Q: What does ML-r2SCAN+rVV10 give for amorphous P39Zn33Al28 oxide (remark: a learned potential made the glass)?
A: The formation energy is -2.50 eV/atom.